These calculated values have been blurred a little, so none is exact

crystal; space group; system; theory; remark; result
bulk hexagonal BN; -; C at a site normally held by B paired with O at a site normally held by N at nearest-neighbour distance; approximate HSE06; -; binding energy (positive if they attract) (C_B(-1) + O_N(0) → C_B–O_N(-1)) 1.88 eV
Hf0.5Zr0.5O2 in hafnia's polar orthorhombic form, with Hf and Zr in alternate (001) planes; -; 1NN complex of the Ga-on-Hf substitution with La occupying one Hf site; approximate HSE06; the host may rearrange around Ga_Hf–La_Hf(0); pair binding energy (Ga_Hf(0) + La_Hf(0) → Ga_Hf–La_Hf(0)) 1.5 eV
polar orthorhombic HfO2; Pca21; Si_Hf substitutional defect in the first coordination shell of a single Y atom replacing Hf; approximate HSE06; -; binding energy in the neutral charge state 0.52 eV
4H-SiC; -; nearest-neighbour pair of Ga substituting for Si and N substituting for C; approximate HSE06; -; binding energy in the neutral charge state 3.74 eV
diamond cubic Si; Fd-3m; Pt_Si-Sn_Si pair; approximate HSE06; -; defect-pair binding energy for Pt_Si(+2) + Sn_Si(0) → Pt_Si–Sn_Si(+2) -0.02 eV
cubic Y2O3; Ia-3; nearest-neighbour pair of a vacancy left by a missing Y atom and a vacancy left by a missing O atom; approximate HSE06; "the host may rearrange around v_O–v_Y(+3); the host may rearrange around v_Y(+1)"; fixed-charge binding energy (q = +3) 1.07 eV
ZnTe; F-43m; Al_Zn substitution next to aluminum in place of one zinc atom; approximate HSE06; -; neutral-state association energy 0.83 eV
wurtzite AlN; -; H_i interstitial beside Ti in place of one Al atom; approximate HSE06; -; binding energy evaluated at the conduction band's bottom 0.37 eV
hexagonal La2O3; P-3m1; O vacancy beside the La vacancy; approximate HSE06; -; binding energy (positive if they attract) (v_La(-3) + v_O(+1) → v_La–v_O(-2)) 0.8 eV
monoclinic ZrO2; -; nearest-neighbour pair of a single Ga atom replacing Zr and Si on the Zr sublattice; approximate HSE06; -; binding energy for all-neutral constituents 0.75 eV
InGaZnO4; P2/m; Al substituting for Ga next to substitutional N on the O sublattice, an ordered alloy; approximate HSE06; -; binding energy of the complex formed via Al_Ga(0) + N_O(-1) → Al_Ga–N_O(-1) -0.77 eV
wurtzite GaN; P63mc; Sc on Ga's site next to interstitial F; approximate HSE06; "Sc_Ga–F_i can rearrange into a lower defect; F_i can rearrange into a lower defect"; binding energy, neutral complex from neutral partners 0.59 eV
tetragonal SrTiO3; -; Mg replacing a Ti atom next to a Mg atom occupying a Ti site; approximate HSE06; "sensitive to the host's soft mode; the perfect host can distort, which the reference lacks; the host may rearrange around Mg_Ti–Mg_Ti(-2); the host may rearrange around Mg_Ti(0)"; binding energy (positive if they attract) (Mg_Ti(-2) + Mg_Ti(0) → Mg_Ti–Mg_Ti(-2)) -0.08 eV
α-Al2O3; R-3c; C atom occupying an O site next to a vacant O site; approximate HSE06; C_O–v_O(+4) may not be converged; binding energy of the complex formed via C_O(+2) + v_O(+2) → C_O–v_O(+4) -0.39 eV
zinc-blende InP; -; one N atom in place of a host P atom and an interstitial H atom side by side; approximate HSE06; -; pair binding energy at total charge 0 1.43 eV
zinc-blende GaP; -; extra H atom between lattice sites in the first coordination shell of Zn substituting for Ga; approximate HSE06; -; binding energy for E_F pinned at the valence band's top 0.92 eV
rhombohedral perovskite LaAlO3; -; F-on-O substitution with the N_O substitutional defect as its nearest neighbour; approximate HSE06; the host may rearrange around F_O–N_O(+2); binding energy (positive if they attract) (F_O(+1) + N_O(+1) → F_O–N_O(+2)) 0.43 eV
beta-Ga2O3; C2/m; empty Ga lattice site in the first coordination shell of substitutional S on the O site; approximate HSE06; "S_O–v_Ga(+3) can rearrange into a lower defect; S_O–v_Ga can rearrange into a lower defect; v_Ga(+1) can rearrange into a lower defect; the host may rearrange around v_Ga(+1); v_Ga can rearrange into a lower defect"; energy gain upon S_O(+2) + v_Ga(+1) → S_O–v_Ga(+3) 6.53 eV
MgO; Fm-3m; B replacing a Mg atom paired with a vacancy on the Mg site; approximate HSE06; some electrons of B_Mg(-2) may be the host's own; binding energy when E_F lies at the conduction band's bottom 0.21 eV
α-quartz SiO2; P3221; substitutional C on the O site as a nearest neighbour of one C atom in place of a host Si atom; approximate HSE06; -; energy lowering upon pairing, C_O(0) + C_Si(0) → C_O–C_Si(0) 3.18 eV
bixbyite In2O3; Ia-3; one F atom in place of a host O atom and substitutional Zn on the In site on neighbouring sites; approximate HSE06; -; binding energy (positive if they attract) (F_O(+1) + Zn_In(-1) → F_O–Zn_In(0)) 0.67 eV
2H-WSe2; P63/mmc; complex of P occupying one Se site and P occupying one Se site at nearest-neighbour separation; approximate HSE06; P_Se–P_Se(-2) has its parts in two layers; binding energy evaluated at the conduction band's bottom 0.08 eV
cuprite Cu2O; -; substitutional Na on the Cu sublattice next to Zn on the Cu site; approximate HSE06; -; defect-pair binding energy for Na_Cu(0) + Zn_Cu(0) → Na_Cu–Zn_Cu(0) 0.26 eV
zinc-blende GaAs; -; Cu on Ga's site next to Ga on As's site; approximate HSE06; Cu_Ga–Ga_As can rearrange into a lower defect; binding energy, neutral complex from neutral partners 0.84 eV